Crystal; Symmetry; Case; Method; Result
(110)-oriented CaS2 surface; No. 33; -; ML-DFT-r2SCAN; tensile surface stress averaged over directions 0.48 N/m
Li2U3As3O16; No. 12; -; ML-r²SCAN+U shifted to the HSE06 gap; predicted onset above band gap 0.612 eV
K2Cu2GeSe4; No. 70; -; ML-r²SCAN+rVV10 shifted to the HSE06 gap; direct absorption at 589 nm 1.3 per μm
Ca4O3Cl; No. 221; -; ML-DFT-r2SCAN; reflectance (dip in reflectance) 1.1 %
RbNa2SbO4; No. 121; -; ML-DFT-r2SCAN; hole density of states mass 14.4 m_e
Nb3Fe14Ag7Mo4; No. 139; -; ML-DFT-r2SCAN; reflectance (450 nm) 57.0 %
Li25Mn2V3S4O20F6; No. 15; -; ML-DFT-HSE06; refractive index 1.74
Mo4V3GeO16; No. 115; -; ML-r²SCAN+U; lead of parallel spins over the best other order 1 meV per magnetic atom
BaZnNiAsPO8; No. 2; -; ML-r²SCAN+U; vibrational free energy (200 K) 64.2 meV/atom
Y3CoCu; No. 12; -; ML-DFT-r2SCAN; permittivity at 633 nm (ε2) 18.6
RbBa3NbO6; R-3c; at 300 K; ML-DFT-r2SCAN; median free path (heat carriers) 26.2 nm
Cu7Ge; No. 225; -; ML-DFT-r2SCAN; rms Fermi velocity 8.6 ×10⁵ m/s